Neural-network predictions (not calculations):

formula  theory  remark  separation work [J/m²]
Cu(001) on a NbSi₂(11−21) (C40 structure) substrate  ML-r2SCAN+rVV10  this method failed a lab check  3.2
CuAu(101) on LaOCl(001) (matlockite structure)  ML-r2SCAN+rVV10  this method failed a lab check  0.4
Re(0001) on a NbC(001) (rock salt structure) substrate  ML-r2SCAN+rVV10  this method failed a lab check  3.7
W(110) on a LaAlO₃(10−10) (rhombohedral perovskite structure) substrate  ML-r2SCAN+rVV10  this method failed a lab check  1.6
W(110) on ZnWO4(010) (wolframite structure)  ML-r2SCAN+rVV10  this method failed a lab check  1.6
Cu₃Au(111) on a Li₃PO₄(110) (lithiophosphate structure) substrate  ML-r2SCAN+rVV10  this method failed a lab check  0.5
Zn(0001) on a Li₃PO₄(010) (lithiophosphate structure) substrate  ML-r2SCAN+rVV10  this method failed a lab check  0.4
Fe(110) on a PbO(001) (litharge structure) substrate  ML-r2SCAN+rVV10  this method failed a lab check  1.0